AgMg2GaS4 [Pmn2_1, orthorhombic], (010) face, from the bulk band edges
functional: ML-r2SCAN meta-GGA
VBM depth below vacuum: 6.43 eV

Cu(110)/ML TiS3
functional: ML-r2SCAN+rVV10
unrelaxed work of separation W_sep: 1.51 J/m2

RbCa2ZrPo2 [P4/mmm, tetragonal], (001) face
functional: ML-DFT (PBEsol)
E_surf: 0.22 J/m2

Cu3Nb2O8 [P-1, triclinic], (021) face, from the bulk band edges
functional: ML-r2SCAN meta-GGA
VBM depth below vacuum: 6.74 eV

P6/mmm YCo5(0001)/R-3m GeSb2Te4(0001)
functional: ML-r2SCAN+rVV10 with HSE06 band edges
remark: this method failed a lab check
electron barrier height: 0.01 eV

Ag3HfF8 [Pm-3m, cubic]
functional: ML-r2SCAN meta-GGA
predicted band-gap energy: 0.00 eV

Mo3Si on AlGaN2(0001)
functional: ML-r2SCAN meta-GGA
interface energy: 1.84 J/m2

FrRb4Br5 [Immm]
functional: ML-r2SCAN+rVV10
predicted band-gap energy: 4.65 eV

CoV2S6 [C2/m, monoclinic]
functional: ML-r2SCAN+rVV10
bulk elastic modulus: 46.7 GPa

Y4Si2Zn5 [Fmm2]
functional: ML-r2SCAN meta-GGA
plasma frequency: 3.08 eV

SrTi3O7 [Pnma, orthorhombic]
functional: ML-r2SCAN meta-GGA
effective mass (holes): 6.0 m₀

BaGeSiO5 [P2_12_12_1, orthorhombic]
functional: ML-HSE06 hybrid DFT
predicted band-gap energy: 5.86 eV

Sc8Ga2Bi [C2/m, monoclinic]
functional: ML-r2SCAN meta-GGA
plasma frequency: 1.45 eV

Fe2B on α-Ga2O3(0001)
functional: ML-r2SCAN with HSE06 band edges
remark: this method failed a lab check
electron barrier height: 0.59 eV

1T-TaSe2/ML ZrSe3
functional: ML-r2SCAN+rVV10
unrelaxed work of separation W_sep: 0.30 J/m2

Ba3Ca2Sn4O13 [Cmcm, orthorhombic], (001) face
functional: ML-r2SCAN meta-GGA
ΔE_O* (r2SCAN): 2.50 eV

K5AuP2 [P6_3/mmc, hexagonal], O(P)
functional: ML-HSE06 hybrid DFT
remark: further charges may be stable
(+1/0) level relative to the valence band maximum: 0.91 eV

KEuPS4 [Pnma, orthorhombic]
functional: ML-r2SCAN and r2SCAN+rVV10
static dielectric constant κ: 8.7

amorphous Al–Te–Hf–O (28.6 at.% Al, 5 at.% Te, 4.6 at.% Hf and 61.9 at.% O)
functional: ML-r2SCAN+rVV10
remark: a learned potential made the glass
Young modulus: 138 GPa

Cs2ScAl4Tl2Cl20 [P2]
functional: ML-r2SCAN+rVV10
predicted band-gap energy: 0.48 eV

InP/In0.6875Ga0.3125P interface, pseudomorphic on GaSb(001)
functional: ML-HSE06 + spin-orbit coupling
remark: this method failed a lab check
CBM of In0.6875Ga0.3125P relative to InP: 0.01 eV

Ca3VN3 [Cmcm, orthorhombic]
functional: ML-r2SCAN meta-GGA
high-frequency dielectric constant: 7.23

KNa2ErI6 [C2, monoclinic]
functional: ML-r2SCAN+rVV10
effective mass (holes): 2.31 m₀

CaGa7 [P4/mmm, tetragonal]
functional: ML-r2SCAN meta-GGA
room-temperature resistivity: 22.8 μΩ·cm